These calculated values have been blurred a little, so none is exact

Compound, Case, Theory, Remark, Transition level ε(+1/+2) measured from the VBM [eV]
ferroelectric orthorhombic hafnium(IV) oxide, Sr on the Hf site adjacent to Sc on the Hf site, approximate HSE06, the host may rearrange around Sc_Hf–Sr_Hf(+2); the host may rearrange around Sc_Hf–Sr_Hf(+1), 0.67